LiMgP (F-43m), at 300 K | ML-r²SCAN | phonon frequency below which 50% of the heat is carried 113 cm-1